Machine-learning estimates, not calculations

[surrogate HSE06] SiC (space group F-43m), Mn migration by the vacancy mechanism, 3C, on Si's site, paired with a vacancy of Si, charge -1: migration barrier = 4.67 eV
[ML-predicted HSE06] HfZrO4 (space group Pc, monoclinic), Cd–P defect pair (Cd(Hf)–P(Zr)), ordered alloy (remark: shallow levels aren't counted): transition level ε(+/2+) measured from the VBM = 0.44 eV
[ML-predicted HSE06] tetragonal SrTiO3 (space group I4/mcm), Ga on Sr's site next to interstitial vanadium (V, which isn't a vacancy) (remark: shallow levels aren't counted): transition level ε(3+/4+) measured from the VBM = 1.98 eV
[estimated HSE06] beta-Si3N4 (space group P63/m), Mn on Si's site next to Ta on Si's site: complex binding energy ((Mn(Si)–Ta(Si)) (q = -1) formed from Mn(Si) (q = -2) + Ta(Si) (q = +1), energy cost of separating the pair) = 1.75 eV
[surrogate HSE06] 2H-WSe2 (space group P63/mmc, hexagonal), Li–K defect pair (Li(W)–K(i)) (remark: shallow levels aren't counted): transition level ε(-/0) measured from the VBM = 0.48 eV
[estimated HSE06] cubic GaSb, Ge–Te defect pair (Ge(Ga)–Te(Sb)): complex binding energy (neutral defects, energy cost of separating the pair) = 0.09 eV
[estimated HSE06] hexagonal La2O3, N–Sc defect pair (N(O)–Sc(La)) (remark: shallow levels aren't counted): transition level ε(3+/4+) measured down from the CBM = 3.56 eV
[ML-HSE06] monoclinic HfO2 (space group P21/c, monoclinic), Cd–K defect pair (Cd(Hf)–K(i)): complex binding energy ((Cd(Hf)–K(i)) (q = +1) formed from Cd(Hf) (q = 0) + K(i) (q = +1), energy cost of separating the pair) = 0.54 eV
[ML-HSE06] monoclinic ZrO2 (space group P21/c, monoclinic), interstitial W diffusion, q = 0: migration barrier = 2.77 eV
[surrogate HSE06] sphalerite ZnSe, As–W defect pair (As(Zn)–W(Zn)) (remark: shallow levels aren't counted): transition level ε(-/0) measured from the VBM = 1.89 eV
[ML-estimated r²SCAN] rutile SnO2 (space group P42/mnm, tetragonal), interstitial Fe diffusion, q = +3: migration barrier = 0.58 eV
[surrogate HSE06] β-Ga2O3 (space group C2/m), Hf on Ga's site next to Si on O's site: complex binding energy ((Hf(Ga)–Si(O)) (q = +5) formed from Hf(Ga) (q = +1) + Si(O) (q = +4), energy cost of separating the pair) = -1.67 eV
[ML-predicted HSE06] ZnTe (space group F-43m), C on Te's site next to Ti on Zn's site: complex binding energy ((C(Te)–Ti(Zn)) (q = -1) formed from C(Te) (q = -2) + Ti(Zn) (q = +1), energy cost of separating the pair) = 0.94 eV
[ML-estimated HSE06] α-Al2O3 (space group R-3c, rhombohedral), K–Ti defect pair (K(Al)–Ti(Al)): complex binding energy ((K(Al)–Ti(Al)) (q = -1) formed from K(Al) (q = -2) + Ti(Al) (q = +1), energy cost of separating the pair) = 1.43 eV
[ML-estimated r²SCAN] WC-type TaN (space group P-6m2, hexagonal), diffusion of the Ru(N)-V(N) complex: migration barrier = 4.91 eV
[estimated HSE06] wurtzite AlN (space group P63mc), In on Al's site next to Ti on Al's site: complex binding energy ((In(Al)–Ti(Al)) (q = 0) formed from In(Al) (q = 0) + Ti(Al) (q = 0), energy cost of separating the pair) = 0.03 eV